Estimates, from a fitted model

ML-estimated electronic dielectric constant:
KNiO3 (P2_1/c) | 4.59
B2FeSe4 | 7.9
Ge2SSb2Te4 | 32.2
LiScSe2 | 6.8
MgBeSi2P4 | 8.1
Ge2Bi2SeS4 | 13.5
scandium arsenate | 3.75
CsAl8AuC5N6 | 5.3
Cs0.99Rb0.01F | 2.17
ZnCr2Te4 | 10.6
Y0.95La0.05F3 | 2.39
LiCu2InS4 | 6.5
K4Mn3BrF15 | 2.27
Ga1.4Bi0.6O3 (C2/m) | 4.16
Al0.64In0.13Ni0.0138Ga0.2162N | 4.57
Ba2FeIN2 | 6.8